Properties predicted by machine learning for real and hypothetical materials (not first-principles results).

With ML-r2SCAN meta-GGA, we obtain for the (010) surface plane of Sr₂Ni₂Ir (space group C2/c) a workfunction of 2.65 eV.
Calculations on the (201) surface plane of CeCu₄Al (space group Cmmm) with ML-r2SCAN meta-GGA yield a workfunction of 3.55 eV.
With ML-r2SCAN meta-GGA, we obtain for the (100) surface plane of Zr₃B₂ (space group P4/mbm) a workfunction of 3.36 eV.
With ML-r2SCAN meta-GGA, we obtain for the (0001) surface plane of DySc₂Ta₃N₆ (space group P6₃/mcm) a workfunction of 3.23 eV.